Properties predicted by machine learning for real and hypothetical materials (not simulated directly).

Si54N11H35 glass (2.137 g/cm3) | ML-r²SCAN+rVV10 (remark: a learned potential made the glass) | Young's modulus E: 82 GPa
amorphous Hf71Ni25Zr4 oxide | ML-r²SCAN+rVV10 (remark: a learned potential made the glass) | formation energy: -3.41 eV per atom
Hf [No. 194], dilute Si impurity | ML-r2SCAN | ΔH_sol (elemental solute reference): -0.59 eV
bilayer PdO2 | ML-r²SCAN+rVV10 (remark: this method failed a lab check) | work of adhesion: 0.384 J m⁻²
cubic AlAs (100) deposited on antiferroelectric PbZrO3 (001) | ML-r²SCAN+rVV10 (remark: this method failed a lab check) | interfacial work of separation: 1.69 J m⁻²
β-Al0.75In0.5Ga0.75O3/β-Ga2O3 heterostructure, (−201) orientation, at the in-plane lattice constant of β-Al0.25Ga1.75O3 | an ML model of a dielectric-dependent hybrid + SOC (remark: this method failed a lab check) | band offset CBM(β-Ga2O3) − CBM(β-Al0.75In0.5Ga0.75O3): -0.16 eV
ZrS3 [Cmcm], N on S's site | ML-r²SCAN+rVV10 with HSE06 band edges (remark: further charges may be stable) | charge-state transition level (0/-) referenced to the VBM: 1.09 eV
AlGaMgS4 [No. 46] | an ML model of an optimally tuned hybrid with spin-orbit coupling | estimated energy gap: 3.51 eV
crystalline W3Al electrode on amorphous ZrO2, interfacial oxygen 4.5 nm⁻² | ML-r2SCAN (remark: a learned potential made the glass; this method failed a lab check) | EWF: 4.08 eV
AlNbCo2 (210) surface [No. 225] | ML-r2SCAN | E_surf: 3.00 J m⁻²
hexagonal Ti (10-11) deposited on orthorhombic perovskite BaTiO3 (100) | ML-r²SCAN+rVV10 (remark: this method failed a lab check) | interfacial work of separation: 3.38 J m⁻²
C10H22N4O8 [No. 1], C vacancy (VC) | ML-HSE06 (remark: further charges may be stable) | charge-state transition level (0/-) referenced to the VBM: 3.60 eV